Estimates, from a fitted model

Columns: ML-estimated coefficient of linear thermal expansion [ppm/°C]; ML-estimated rigidity modulus [GPa]; ML-estimated energy of formation [eV/atom]; ML-estimated melting point T_m [K]; ML-estimated bulk modulus [GPa]
Zr₆Tl₂Pb₂O₁₅ (zirconium thallium lead oxide) = 7.2, 54, -2.94, 1800, 112
intermetallic Yb₉Co₁₁ = 16.8, 26.3, -0.19, 1100, 72
TbAsSe₄ = 12.6, 18.1, -0.91, 1100, 40.9
Cu₂LaTaO₆ (copper lanthanum tantalum oxide) = 10.4, 64, -2.42, 1800, 119
La₃ScO₆ (lanthanum scandium oxide) = 9.5, 56, -3.83, 2500, 132
Pt(TeO4)2 = 7.5, 74, -0.92, 1300, 121
LiHoO₂ (lithium holmium oxide) = 11.8, 57, -3.24, 2200, 108
Zr2Ga0.1Sb0.9C = 8.9, 81, -0.98, 2400, 143
Pnma TeBr0.01Cl0.99I = 30.0, 7.6, -0.31, 510, 14.3
Ta₅SiO₂ = 7.5, 118, -1.24, 2500, 266
TaTeSe = 11.3, 24.5, -0.66, 1500, 44.8
C2/c RbGaSi₂O₆ = 9.4, 46.2, -2.83, 1600, 72
La(BiO₂)₃ = 14.1, 33.5, -1.86, 1400, 70
intermetallic Gd₃Au₂ = 15.5, 19.3, -0.72, 1500, 68
P6₃/mmc Ti₃Si₀.₃Ge₀.₇C₂ = 9.0, 133, -0.90, 2500, 178
CuTe1.99S0.01 = 14.8, 20.8, -0.08, 820, 55
Gd2FeMnO6 = 9.5, 70, -2.89, 2000, 169
LiCr5S8 = 11.4, 38.9, -0.96, 1600, 79
tristrontium diantimonide = 17.9, 19.1, -1.14, 1700, 34.6
Ni₀.₆Zn₀.₄O (nickel zinc oxide) = 11.7, 79, -1.46, 1900, 185
In₃Ga₄As₇ (indium gallium arsenide) = 6.0, 36.3, -0.34, 1200, 66
Zr9Ti4H4O28 = 8.0, 77, -3.27, 1800, 163
Tb₃Ge₃Rh₂ = 11.6, 57, -1.00, 1900, 108
P21/c Ca2MoCoO6 = 12.3, 66, -2.52, 1800, 147
tristrontium dinitride = 15.6, 27.1, -0.70, 1500, 61
K2MgO2 = 20.4, 23.4, -2.03, 1300, 52
Sn₀.₉₄₅₈Ge₀.₀₄₉₈Te = 18.9, 20.6, -0.30, 990, 37.7
intermetallic Tc₀.₉₂W₀.₀₈ (P6₃/mmc) = 7.6, 123, -0.02, 2400, 301
TmNO₄ = 15.2, 34.6, -1.77, 1100, 90
Ce₂Ga₂O₇ (cerium gallium oxide) = 8.7, 73, -3.00, 1800, 177
Tl3Cr(PO4)2 = 16.8, 23.3, -2.03, 1200, 44.1
EuO₃ (europium oxide) = 15.3, 41.4, -2.19, 1400, 101